1. Cs3TlI2F2 (Pnma): ML-r2SCAN+rVV10 mean electron effective mass 1.05 electron masses
2. V(110) on AlF3(11−20) (rhombohedral trifluoride structure): ML-r2SCAN+rVV10 (remark: this method failed a lab check) work of separation 1.05 J/m²